Machine-learning estimates, not calculations

Formula & Space group & System & Functional & Result \\
\hline
YOF & R-3m & Au on interstitial sites in charge state -1, rhombohedral & ML-predicted r2SCAN & energy barrier for diffusion (excluding formation) 1.41 eV \\
AlAs & - & Co on interstitial sites in the 0 charge state, zinc-blende & ML-estimated r2SCAN & migration energy 0.42 eV \\
Si2N2O & Cmc21 & C_N–V_N complex in charge state 0, orthorhombic & ML-predicted r2SCAN & migration barrier 4.46 eV \\
La2O3 & - & vacancy-mediated P_O (V_O partner), q = +3, hexagonal & ML-estimated r2SCAN & diffusion barrier 1.42 eV \\
BeO & P63mc & Ge hopping via vacancies, wurtzite, on Be's site, paired with a vacancy of Be, charge 0 & ML-estimated r2SCAN & long-range migration barrier 2.67 eV \\
MgO & - & Fe_i in charge state +3, rock-salt & ML-estimated HSE06 & rate-limiting migration barrier 0.98 eV \\
SiC & - & +3 state of Cr substituting C and migrating via a C vacancy, 3C & estimated r2SCAN & energy barrier for diffusion (excluding formation) 5.94 eV \\
In0.5Ga0.5As, with In and Ga in alternate (001) planes (the real alloy is mostly random) & - & Co(i)^+3 & ML-estimated r2SCAN & migration barrier 0.77 eV \\
WS2 & P63/mmc & interstitial Pd atoms in charge state +2, bulk 2H & surrogate r2SCAN & energy barrier for diffusion (excluding formation) 1.1 eV \\
tetragonal ZrO2 & - & +1 state of W_int & ML-estimated r2SCAN & migration enthalpy 1.95 eV \\
LaAlO3 & R-3c & migration of interstitial Sb, rhombohedral, charge +5 & estimated HSE06 & migration enthalpy 2.79 eV \\
polar orthorhombic HfO2 & - & interstitial Al, q = -1 & surrogate r2SCAN & migration barrier 1.54 eV \\
Pt & - & vacancy-assisted S on Pt sites (with V_Pt), fcc & estimated r2SCAN & energy barrier for diffusion (excluding formation) 0.91 eV \\
WSe2 & P63/mmc & vanadium migration by the interstitial mechanism, bulk 2H, charge 0 & ML-predicted DFT (r2SCAN) & migration barrier 1.36 eV \\
wurtzite AlN & - & Mo interstitial [0] & ML-r2SCAN & hopping barrier for long-range diffusion 2.26 eV \\
C & Fd-3m & O_int(-2), diamond-cubic & ML-predicted r2SCAN & rate-limiting migration barrier 2.8 eV \\
ZnS & - & interstitial Sb atoms with charge -1, zinc-blende & estimated HSE06 & rate-limiting migration barrier 0.76 eV \\
GaN & P63mc & Cr_int [+2], wurtzite & surrogate r2SCAN & migration energy 1.56 eV \\
α-Al2O3 & - & Al-site Sr with an adjacent Al vacancy with charge -4 & ML-estimated r2SCAN & migration barrier 2.69 eV \\
hafnon, HfSiO4 & - & mobile interstitial B carrying total charge +1 & estimated HSE06 & rate-limiting migration barrier 1.22 eV \\
bulk hexagonal BN & - & Br_N-V_N pair in the +3 charge state & ML-predicted r2SCAN & energy barrier for diffusion (excluding formation) 5.32 eV \\
litharge-type SnO & - & Ti_int carrying total charge +3 & estimated r2SCAN & migration barrier 0.95 eV \\
HfZrO4 & Pc & Bi interstitial, q = +5, ordered ferroelectric & estimated r2SCAN & migration barrier 2.61 eV \\
Si3N4 & - & Mn on interstitial sites with charge +3, β-phase & estimated r2SCAN & migration energy 0.26 eV \\